Estimated by a model fitted to DFT

| Compound | Space group | Case | Theory | Remark | Result |
|---|---|---|---|---|---|
| Hf0.5Zr0.5O2 in hafnia's polar orthorhombic form, with Hf and Zr in alternate (001) planes | - | B_Zr-C_O complex | ML-predicted HSE06 | shallow levels aren't counted | transition level for +5/+3 relative to the VBM 2.44 eV |
| β-Ga2O3 | C2/m | Fe_Ga-K_Ga pair | ML-predicted HSE06 | shallow levels aren't counted | transition level above valence band (+2/+1) 0.41 eV |
| HfSiO4 | I41/amd | substitutional Ba on the Hf sublattice next to Zr substituting for Si | ML-HSE06 | shallow levels aren't counted | transition level above valence band (+2/+1) 0.12 eV |
| alpha-quartz SiO2 | P3221 | antimony in place of one silicon atom next to antimony on the silicon site | ML-predicted HSE06 | shallow levels aren't counted | ε(0/-2) referenced to the valence band edge 5.6 eV |